According to ML-r2SCAN meta-GGA, Ni₃Pt₄Al (I4/mmm) has a plasma frequency of 4.59 eV. At the ML-r²SCAN+rVV10 with HSE06 band edges level, Pnma Bi2S3(100) on Pnma LaScO3(100) shows a VBO (Bi₂S₃ relative to LaScO₃) of 1.22 eV. According to ML-r2SCAN meta-GGA, neutral V_Co in TaCoPd₂ (Amm2) (Co-rich) has an energy of formation of 1.35 eV. According to ML-r²SCAN+rVV10, tetragonal SnO₂(100) on top of rhombohedral Bi₂Te₃(0001) (remark: this method failed a lab check) has a work of separation per unit area of 0.27 J/m². According to ML-r²SCAN+rVV10 with HSE06 band edges, Seᵢ in KNaSe (Pnma) (remark: further charges may be stable) has a (+1/0) defect level above the top of the valence band of 0.44 eV. At the ML-r2SCAN meta-GGA level, the (110) facet of Na₆RhH₈ (Fm3̄m) shows a ΔE_H* (r2SCAN) of -0.42 eV. At the ML-r2SCAN meta-GGA level, titanium(III) nitride (TiN) (F4̄3m) shows an estimated band gap of 0.00 eV. At the ML-r²SCAN+rVV10 with HSE06 band edges level, the monoclinic Sr₂Ru₃O₁₀(110)/rhombohedral NiTiO₃(0001) interface (remark: this method failed a lab check) shows an n-type Schottky barrier of 2.67 eV. At the ML-r²SCAN and HSE06 level, AgCrF₆ (P1̄) shows an electronic dielectric constant of 3.21. According to ML-r²SCAN with HSE06 band edges, a Ni₅Si₃ contact to In₂AsP(001) (remark: this method failed a lab check) has an n-type Schottky barrier of 0.03 eV. At the ML-r²SCANh level, ErAlSe₂ (P3m1) (remark: without LO-TO splitting) shows an ω_max(Γ) of 365 cm^-1. At the ML-r²SCANh level, ZnAl₂SnAs₄ (Pc) (remark: without LO-TO splitting) shows an ω_max(Γ) of 360 cm^-1. According to ML-r2SCAN meta-GGA, the (100) facet of RhGa (P4/mmm) has a surface energy γ of 1.64 J/m². At the ML-HSE06 hybrid DFT level, amorphous Si74Al22Ti4 oxynitride with 40% N (remark: a learned potential made the glass) shows an estimated band gap (tail states included) of 3.46 eV. According to ML-r²SCAN+rVV10, Hf₇H₁₃NO₂ (P1̄) has a formation energy per atom of -0.99 eV per atom. According to ML-r2SCAN meta-GGA, a-Si₂₂.₇Ca₈.₆Al₅.₉O₆₂.₈ (remark: a learned potential made the glass) has an εs of 6.45.